We used a machine-learned model to estimate what the named method would give for every value below; these are not calculations or measurements. Some random noise has been added.

Density functional theory with ML-estimated r²SCAN puts the bulk-to-interface segregation energy for the N_i defect at an interface site in the W₂B (relaxed from COD 1511333)/Ge (110) stack (remark: an idealized interface) at -2.1 eV.
For the ZrSi (FeB type)/Ge (001) interface with a single Li interstitial (remark: an idealized interface), the ML-estimated r²SCAN segregation energy (energy change on moving the dopant from inside the semiconductor to its most stable interface site) is about -1.01 eV.
In the ML-estimated r²SCAN description of the Al-on-Si substitution at the interface of SrSi on Si (110) (remark: an idealized interface), the segregation energy (negative when the best interface site is more stable than a site inside the semiconductor) is -1.55 eV.
For Ga on the Si sublattice at the junction of NbGe₂ and Si (001) (remark: an idealized interface), the ML-estimated r²SCAN solute segregation energy (energy with the dopant at its preferred interface site less that with it in the semiconductor) is about -0.8 eV.
ML-estimated r²SCAN segregation energy per dopant atom for HfRh₃ on Si (111) with N at an interstitial site at the interface (remark: an idealized interface): -1.7 eV.
This section concerns the HfIr₃/Si (001) interface with an extra Ta atom between lattice sites (remark: an idealized interface), whose dopant segregation energy (best interface site relative to the semiconductor interior, negative if the interface is preferred) in ML-estimated r²SCAN is -3.53 eV.
The segregation energy that ML-estimated r²SCAN assigns to the Co_i defect at the interface that Si (110) forms with Ni₂Ge (Co2Si type) (remark: an idealized interface) is about -1.90 eV.
Method: ML-estimated r²SCAN; property: interfacial segregation energy (energy at the preferred interface site, taking the semiconductor interior as zero); structure: one Co atom in an interstitial position located at the SiGe (110)/HfSn boundary (remark: an idealized interface); value: about -2.6 eV.
The interface segregation energy (lowest-energy interface site minus semiconductor bulk site) for GdSi₂ (ThSi2 type) on Si (110) with the Sn-on-Si substitution at the interface (remark: an idealized interface), according to ML-estimated r²SCAN, is -0.48 eV.
The ML-estimated r²SCAN functional places the dopant segregation energy (best interface site relative to the semiconductor interior, negative if the interface is preferred) for the S_i defect at the Ca₅Ge₃/Si (001) interface (remark: an idealized interface) at -4.64 eV.
Estimated dopant segregation energy for substitutional Sb at the interface of TiAl₃ on Si (001) (remark: an idealized interface) (ML-estimated r²SCAN): -0.6 eV.
Within ML-estimated r²SCAN, the dopant segregation energy for one Be atom in place of a host Ge atom at an interface site in the Yb/Ge (110) stack (remark: an idealized interface) comes to about -1.1 eV.
